bilayer SbTe4Cl was studied in ML-r2SCAN+rVV10 (remark: this method failed a lab check), where its work of separation W_sep equals 0.307 J/m². Within ML-r2SCAN+rVV10, a two-layer CuBiV2Se6 slab (remark: this method failed a lab check) is found to have a work of separation W_sep of 0.381 J/m². Within ML-r2SCAN+rVV10, a two-layer HfNI slab (remark: this method failed a lab check) is found to have a work of separation W_sep of 0.277 J/m². bilayer NaW2Se2Br6 was studied in ML-r2SCAN+rVV10 (remark: this method failed a lab check), where its work of separation W_sep equals 0.244 J/m².